Machine-learning estimates for possibly hypothetical materials (not calculations):

When amorphous titanium hafnium aluminum oxide (Hf/(Ti+Hf+Al) = 0.36, Al/(Ti+Hf+Al) = 0.17) is calculated with ML-r2SCAN with HSE06's shift (remark: a learned potential made the glass; this method failed a lab check), the estimated optical band gap (Tauc) is 4.20 eV.
We ran ML-r2SCAN+rVV10 on Al8Ga4Te9N6 in C2/m, #12 and found that its electron band mass is 0.39 m0.
We ran ML-r2SCAN meta-GGA on amorphous aluminum scandium tantalum oxide (Sc/(Al+Sc+Ta) = 0.35, Ta/(Al+Sc+Ta) = 0.13) (remark: a learned potential made the glass) and found that its formation energy is -3.27 eV per atom.
We ran ML-r2SCAN meta-GGA on Mg5B4O10F2(100) surface in C2/c, #15 (from the bulk band edges) and found that its ionization potential is 6.94 eV.
When monolayer SnO on Ta2Se is calculated with ML-r2SCAN+rVV10, the unrelaxed separation energy per unit area is 0.23 J/m2.
We ran ML-r2SCAN meta-GGA on Tb2Mg3TeAs2O10(001) surface in I4/mmm, #139 (remark: 4f levels left out) and found that its ionization potential is 5.64 eV.
When ordered In0.8Ga0.2 in P-1, #2 is calculated with ML-r2SCAN meta-GGA, the K_0 is 40.5 GPa.
We ran ML-r2SCAN meta-GGA on NiRh5Al4 in P4/mmm, #123 and found that its shear modulus G is 111 GPa.